A fitted model's guesses.

| formula | symmetry | functional | birefringence |
|---|---|---|---|
| ZnTa2(AsO4)2(OH)2 | P21/c | ML-HSE06 | 0.104 |